Surrogate-model predictions for known or invented materials:

rhombohedral RbCe$_{2}$(AsO$_{4}$)$_{3}$ in R-3c, No. 167 by ML-r²SCAN => mean electron mass 48 m_e
orthorhombic SrIn$_{2}$Se$_{4}$ in Fddd, No. 70, Mg-for-In substitution by ML-DD-RSH-CAM (remark: further charges may be stable) => transition level above valence band (0/-1) 0.6 eV